Machine-learning estimates for materials that may not exist.

When Ba3Pd4In (Immm) is calculated with ML-r2SCAN meta-GGA, the plasmonic quality factor −ε1/ε2 at 633 nm is 0.06.